Rough figures, taken from calculations and perturbed at random.

Applied to Va_O-mediated S_O diffusion in rutile germania (doubly positive), approximate r²SCAN gives the upper bound on the migration barrier (in all three dimensions) as 2.49 eV.
Note that the approximate HSE binding energy (positive if they attract) (F_O(+1) + Ga_Mg(+1) → F_O–Ga_Mg(+2)) for F on O's site next to Ga on Mg's site in MgO (Fm-3m) is -0.54 eV.
Modelling the Si/SiSn (12.5% Sn) interface grown on Si(001) with approximate HSE06 with spin–orbit coupling, one finds that the electron barrier from the first layer into the second is -0.15 eV.
The approximate r²SCAN number for the upper bound on the migration barrier (in all three dimensions) of As hopping between interstitial positions in zircon-type ZrSiO4 (triply positive) is 1.46 eV.
We consider the 2D heterostructure Mo0.5W0.5Te2/MoSe2, for which the approximate r²SCAN+rVV10 with HSE06 band edges electron barrier from the lower sheet into the upper is about 0.1 eV.
Entry for N migration by the vacancy mechanism in LiTaO3 (R3c, rhombohedral, on O's site, paired with a vacancy of O, charge +1): approximate r²SCAN upper bound on the migration barrier (in all three dimensions) = 1.7 eV.
With approximate HSE, the binding energy (positive if they attract) (between neutral defects) for the K-B pair (K_i–B_Si) in low quartz (silica) is 6.86 eV.
We report the approximate r²SCAN lowest energy found relative to the nearest pair (charge +2, 3.23 Å apart) for the vacancy-Cd pair (Va_N–Cd_Ga) in gallium nitride as about 0.79 eV.
The unrelaxed work of separation obtained with approximate r²SCAN for crystalline HfAlN2 on a ZrO2 substrate, with 2 O/nm² at the interface (remark: a learned potential made the glass) is about 4.22 J/m².
In this work, the free energy of segregation to grain boundaries for Ta-doped Pd at 600 K at the approximate r²SCAN level is 0.0 eV.
For a Σ17(223) grain boundary in Ir with H in hole 2 and C in hole 3 and N for its roomy atom and P for its tight atom, we find the approximate r²SCAN (VASP, on a learned potential's structure, coarse mesh) segregation energy per defect to be -0.84 eV.
